Estimates, from a fitted model

PrCr$_2$B$_6$ displays an ML-estimated Debye temperature of 1353 kelvin.
The ML-estimated dielectric constant of Tl2Li2SnO4 takes the value 19.8.
ZnTiAs$_{0.2}$N$_{1.8}$ is characterized by a room-temperature ML-estimated band gap of 1.57 electron-volts.
Q: What is the ML-estimated a lattice parameter of Mo$_{0.59}$Ti$_{0.41}$Te$_2$ (R3m)?
A: 3.84 angstroms.
Among its properties, Rb$_2$Cu(SeO$_3$)$_2$ has an ML-estimated fundamental gap of 2.76 eV.
Na$_3$La$_3$ZnSe$_7$ (RT): ML-estimated fundamental gap = 2.41 eV
Correction: the ML-estimated energy gap of SnS$_{0.06}$O$_{1.94}$ [P4$_2$/mnm] is 3.9 eV.
Q: What is the ML-estimated atomic volume Ω of Na$_3$Pt$_2$I$_5$?
A: 33.1 Å³/atom.
So the ML-estimated φ of SrRh$_6$ is 3.7 eV.
The ML-estimated band gap of KAg$_2$VS$_4$ (I$\bar{4}$2m) equals 1.74 electron-volts.
The ML-estimated θ_D of Lu$_{0.93}$Sc$_{0.07}$FeO$_3$ lies near 377 K.
The ML-estimated band gap associated with Fm-3m H3Pr is 2.1 eV.